Surrogate-model predictions

{"compound": "monoclinic HfO2", "space_group": "P21/c", "system": "Si on Hf's site next to interstitial Li", "method": "ML-HSE", "binding energy (positive if they attract) (Si_Hf(-2) + Li_i(+1) → Si_Hf–Li_i(-1)) [eV]": 1.45}
{"compound": "wurtzite GaN", "space_group": "P63mc", "system": "Sb-Fe pair (Sb_{Ga}–Fe_{Ga})", "method": "estimated HSE", "remark": "shallow levels aren't counted", "transition level above valence band (+2/+1) [eV]": 1.77}
{"compound": "4H-SiC", "system": "Sb-Al pair (Sb_{Si}–Al_{C})", "method": "ML-estimated HSE", "binding energy (positive if they attract) (Fermi level at mid-gap) [eV]": 0.73}
{"compound": "cubic Y2O3", "space_group": "Ia-3", "system": "Ti on Y's site next to Zr on Y's site", "method": "ML-estimated HSE", "binding energy (positive if they attract) (between neutral defects) [eV]": 0.58}
{"compound": "Al2O3", "space_group": "R-3c", "system": "Ni migration by the interstitial mechanism, corundum, charge +1", "method": "ML-predicted r²SCAN", "migration barrier [eV]": 2.08}
{"compound": "diamond (C)", "system": "Sb-Pd pair (Sb_{C}–Pd_{C})", "method": "surrogate HSE", "remark": "shallow levels aren't counted", "transition level below conduction band (0/-1) [eV]": 2.17}
{"compound": "hafnium zirconium oxide HfZrO4", "space_group": "Pc", "system": "interstitial Fe (Fe_{i}) diffusion, ordered ferroelectric, q = 0", "method": "surrogate r²SCAN", "migration barrier [eV]": 1.52}
{"compound": "ZrO2", "space_group": "P42/nmc", "system": "Si migration by the interstitial mechanism, tetragonal, charge +2", "method": "estimated HSE", "migration barrier [eV]": 1.82}
{"compound": "diamond cubic Si", "system": "Si-Ag pair (Si_{i}–Ag_{Si})", "method": "ML-estimated HSE", "remark": "shallow levels aren't counted", "transition level below conduction band (0/-1) [eV]": 0.1}
{"compound": "2H-MoS2", "space_group": "P63/mmc", "system": "O-Sr pair (O_{i}–Sr_{Mo})", "method": "estimated HSE", "remark": "shallow levels aren't counted", "transition level above valence band (0/-1) [eV]": 0.56}
{"compound": "zinc blende GaAs", "system": "C-B pair (C_{Ga}–B_{Ga})", "method": "estimated HSE", "binding energy (positive if they attract) (Fermi level at the valence band's top) [eV]": -0.07}
{"compound": "BN", "space_group": "P63/mmc", "system": "interstitial Nb (Nb_{i}) diffusion, hexagonal, q = +3", "method": "estimated r²SCAN", "migration barrier [eV]": 0.77}
{"compound": "zinc blende InP", "space_group": "F-43m", "system": "Y-Si pair (Y_{In}–Si_{In})", "method": "ML-estimated HSE", "binding energy (positive if they attract) (Si_In(+1) + Y_In(0) → Si_In–Y_In(+1)) [eV]": 0.07}
{"compound": "ZnTe", "space_group": "F-43m", "system": "P migration by the interstitial mechanism, zinc-blende, charge +3", "method": "ML-estimated HSE", "migration barrier [eV]": 1.03}
{"compound": "bixbyite In2O3", "space_group": "Ia-3", "system": "Mo-B pair (Mo_{In}–B_{In})", "method": "ML-estimated HSE", "remark": "shallow levels aren't counted", "transition level above valence band (+3/+2) [eV]": 1.78}
{"compound": "titanium oxide TiO2", "space_group": "I41/amd", "system": "V_{O}-mediated As_{O} diffusion, anatase, q = +1", "method": "surrogate HSE", "migration barrier [eV]": 2.24}